# Predictions of a model fitted to DFT for known or invented materials (not calculations)

W(100) (Pm3̄n) grown on cubic K₂S(111)
functional: ML-r²SCAN+rVV10
interface dipole barrier: 4.11 eV

Ba₂Li₂Ca₄PbO₉ (space group P1̄)
functional: ML-r2SCAN
m*_DOS,h: 5.7 m0

Pd20Au3Ge6 (space group Fm-3m)
functional: ML-r2SCAN
Poisson's ratio: 0.399

Ba₂₀La₂Te₁₉ (space group C2/m)
functional: ML-r²SCAN+rVV10
bulk modulus B: 32 GPa